Learned estimates of DFT results for known or invented materials (not simulated directly):

ML-DFT (r2SCAN) gives Ca3Al27Sn5Ir4 in Pc a ΔEf of -0.37 eV per atom.